Estimates, from a fitted model

For each compound: ML-estimated bulk modulus [gigapascals]; ML-estimated shear modulus [gigapascals]
Mn₂.₄₃Cd₀.₄₇Ca₀.₀₄₈Ba₀.₀₇₂Al₁.₉₈Si₃O₁₂ = 173, 92
Er₀.₁₅Tm₀.₈₅Al₂ = 88, 58
MgO0.7Co2.3N = 170, 86
PrEuPPd₄ = 104, 37.8
Ga₁.₂Pt₀.₈Cr = 159, 55
LaTeI (P3m1) = 26.2, 13.1
Fe2AlN = 174, 99
Pm0.9Cl0.1 = 37.8, 19.3
H₂AlN = 34.9, 32.2
YNa₆As₃ = 33.2, 19.3
Co₇As₃ = 160, 54
Hf₃Er₃HO₁₀ = 177, 92
Ag2ReO4 = 48.4, 9.1
AgCd₆SrP₅O₂₀ = 108, 39.7
CoSr₂O₃ = 99, 53